Estimates, from a fitted model

# ML-estimated point of fusion [K]; ML-estimated coefficient of thermal conductivity [W/(m K)]; ML-estimated bulk modulus B [GPa]; ML-estimated volume per atom V₀ [Å^3]
Rb9Te6Bi = 1004 0.53 14.7 44.5
Ti1.1Mn1.9 = 1629 14 134 13.35
Na0.85Cs0.15Ag2 = 814 58 44.8 22.3
CF3 (P63/m) = 158 2.9 6.3 13.26
AlCuP2Se6 = 909 2.1 34.6 22.8
VHgF7 = 518 1.0 27.2 13.95
Pd6SmS3 = 1388 4.9 125 16.63
BaKF3 = 1324 2.4 40.1 20.4
Sn3B5 = 1281 31 118 13.49
ReI4N = 579 1.2 14.3 34.0
PtAgGe = 1052 13 144 16.09
HfBr4 = 685 0.9 11.7 32.7
YbCeHg3Cl2O5 = 1324 1.4 69 17.84
Ta4Os = 2908 37 249 17.12
SbF5 = 374 2.6 14.2 15.06
Tl9Pr3RbSbS20 = 919 0.49 27.8 26.7
Sr2MgFe2O6 = 1761 4.2 130 12.93
SnCs8O6 = 928 0.58 26.4 27.5
AlGaTe4Zn = 1224 2.9 36.5 29.9
AgErH2O2 = 1015 2.4 80 11.39
Mg2Na3Si3 = 981 2.3 32.9 23.4
InLiCl4 (P2_1/c, #14) = 604 1.1 15.8 24.8
HfMg3 (I4/mmm, #139) = 1190 46 53 22.0
In9Al8La26 = 1224 2.2 46.3 31.9